ML-r²SCAN+rVV10 gives a (0001)-oriented surface of Al$_{6}$Cd$_{3}$Si$_{3}$Hg$_{2}$As$_{14}$ (space group P3) (from the bulk band edges) an ionisation energy of 4.99 eV.
ML-r2SCAN predicts that Hf$_{2}$Rh (space group Fd$\bar{3}$m) has a rigidity modulus of 50 GPa.
ML-r2SCAN gives FeGa$_{15}$Si$_{16}$O$_{48}$ (space group P31m) an electron band mass of 2.9 m0.
ML-G0W0 with spin-orbit coupling predicts that NaIn$_{5}$Ta$_{4}$O$_{18}$ (space group Cm) has an estimated energy gap of 4.54 eV.
ML-r²SCAN with HSE06 band edges predicts that Co$_\text{Sc}$ in ScVO$_{4}$ (space group P2/c) (in the growth that favours it most) (remark: further charges may be stable) has a defect formation enthalpy with the Fermi energy at midgap of 0.98 eV.
ML-r2SCAN gives the a-Al$_{2}$O$_{3}$/crystalline WVN$_{2}$ interface, interfacial oxygen 7 nm⁻² (remark: a learned potential made the glass) a work per unit area to separate the interface without relaxation of 2.93 J m-2.
ML-r²SCAN with HSE06 band edges gives interstitial N in LiSSeN (space group R3m) (remark: further charges may be stable) a (+/0) CTL above the VBM of 0.65 eV.
ML-DD-RSH-CAM gives N$_\text{i}$ in MgZn$_{7}$O$_{8}$ (space group Cm) (remark: further charges may be stable) a (+/0) CTL above the VBM of 2.65 eV.